Surrogate-model predictions

## Pd2Si(10-10) deposited on RuO2(100)
estimated r2SCAN+rVV10 results
work of separation W_sep: 2.26 J/m²

## Cu(111) deposited on TmMg(110)
estimated r2SCAN+rVV10 results
work of separation W_sep: 2.97 J/m²

## TaAs2(10-1) deposited on InTe(100)
estimated r2SCAN+rVV10 results
work of separation W_sep: 0.71 J/m²

## Sb2TeSe2(0001) deposited on BaZnO2(0001)
estimated r2SCAN+rVV10 results
work of separation W_sep: 0.26 J/m²